Estimated by a model fitted to DFT

1. hexagonal Hf(0001)/tetragonal In(101) junction: ML-predicted r²SCAN+rVV10 separation work 2.78 J/m2
2. rhombohedral Y2C(10-14)/cubic Au(100) junction: ML-predicted r²SCAN+rVV10 separation work 3.14 J/m2
3. orthorhombic Sr2Nb2O7(010)/orthorhombic PbZrO3(001) junction: ML-predicted r²SCAN+rVV10 separation work 1.12 J/m2
4. Pnma Ni2Si(100) on Pm-3m FeNi3(110): ML-predicted r²SCAN+rVV10 separation work 4.68 J/m2
5. cubic LiTl(110)/cubic BeS(110) junction: ML-predicted r²SCAN+rVV10 (remark: this method failed a lab check: work of separation) separation work 0.69 J/m2
6. orthorhombic Ca3VN3(100)/SiO2(110) (I-42d) junction: ML-predicted r²SCAN+rVV10 separation work 2.31 J/m2
7. Fd-3m Pd13Te3(100) on Fm-3m ZrN(100): ML-predicted r²SCAN+rVV10 separation work 2.94 J/m2
8. cubic Fe(110)/cubic ZnS(100) junction: ML-predicted r²SCAN+rVV10 (remark: this method failed a lab check: work of separation) separation work 2.08 J/m2
9. cubic NdHg(100)/cubic TiN(100) junction: ML-predicted r²SCAN+rVV10 separation work 1.65 J/m2
10. rhombohedral LaCuO3(01-12)/monoclinic ZnAs2(100) junction: ML-predicted r²SCAN+rVV10 (remark: this method failed a lab check: work of separation) separation work 2.27 J/m2
11. cubic Ir2P(100)/tetragonal Ir3Si(101) junction: ML-predicted r²SCAN+rVV10 separation work 5.07 J/m2
12. Pnma LaScO3(001) on P-43m Cu3TaSe4(110): ML-predicted r²SCAN+rVV10 separation work 0.93 J/m2
13. hexagonal NbSe2(0001)/cubic Cu2O(111) junction: ML-predicted r²SCAN+rVV10 (remark: this method failed a lab check: work of separation) separation work 0.88 J/m2
14. Pm-3m Ti3AlC(110) on R-3 Ba2BiSbO6(0001): ML-predicted r²SCAN+rVV10 (remark: this method failed a lab check: work of separation) separation work 3.06 J/m2
15. tetragonal SrS2(112)/tetragonal Sr2TiO4(001) junction: ML-predicted r²SCAN+rVV10 separation work 0.6 J/m2
16. cubic RuAl(100)/monoclinic Ga2O3(100) junction: ML-predicted r²SCAN+rVV10 (remark: this method failed a lab check: work of separation) separation work 2.46 J/m2